Estimates, from a fitted model

# ML-estimated melting temperature [K]; ML-estimated Debye characteristic temperature [kelvin]; ML-estimated bulk modulus K [GPa]; ML-estimated Young modulus [GPa]; ML-estimated formation energy [eV/atom]
EuSn<sub>4</sub>: 883 181 47.8 55 -0.45
CuGe: 735 330 102 120 0.00
Ni<sub>3</sub>O: 1396 385 184 170 -0.45
Pb<sub>2</sub>Sb<sub>2</sub>S<sub>5</sub>: 935 188 32.8 41 -0.39
Cs<sub>4</sub>Pd<sub>5</sub>Cl<sub>24</sub>: 532 146 13.2 16 -0.97
PTe: 704 195 25.8 41 0.02
Rb12Dy2CdSi3Ge2: 857 141 15.4 18 -0.24
NbO<sub>5</sub>: 634 286 24.7 48 -1.59
Dy<sub>2</sub>V: 1367 190 53 60 0.06
AlAs<sub>2</sub>Cl<sub>9</sub>: 298 156 7.7 12 -1.10
Lu<sub>3</sub>NiAlSe<sub>7</sub>: 1575 231 62 78 -1.50
Sm<sub>26</sub>Ru<sub>8</sub>Pd<sub>9</sub>: 1120 179 71 61 -0.53
ZnFe2As2PbO8: 1252 337 77 90 -1.52
CuGa: 760 344 106 130 -0.13
Cr<sub>3.3</sub>Rh<sub>0.7</sub>: 1779 490 187 250 0.00
Zn4KAs3: 1192 232 37.8 48 -0.37
TePdSn (F-43m, no. 216): 1064 206 84 90 -0.47
Cs<sub>2</sub>SnAs<sub>2</sub>S<sub>6</sub>: 793 175 18.7 27 -0.72
Ti<sub>6</sub>Cl<sub>7</sub>: 1084 285 34.5 54 -1.44
SmCs3Cl6: 1111 142 15.3 18 -2.46
K<sub>0.1</sub>Rb<sub>0.9</sub>I: 861 110 11.4 13 -1.70
HoPAu: 1762 255 107 120 -1.05
HfTeF<sub>8</sub>: 631 219 21.2 35 -2.98
Cs6AlBi2F15: 952 189 26.1 33 -2.94
La<sub>10</sub>EuO<sub>16</sub>: 2348 355 113 130 -3.74
TbNa3F6: 1180 373 48.1 62 -3.56
CoV<sub>2</sub>S<sub>4</sub>: 1518 395 95 120 -0.95
NaFe3As3: 1099 243 46.8 63 -0.27
K2Mg2AlAs3: 1340 266 31.9 45 -0.75
Be<sub>5</sub>Sc: 1789 940 104 230 -0.23
Pd(MoO4)2: 969 292 37.9 58 -1.50
Tl<sub>2</sub>Si(AsSe<sub>3</sub>)<sub>2</sub>: 673 145 22.3 26 -0.32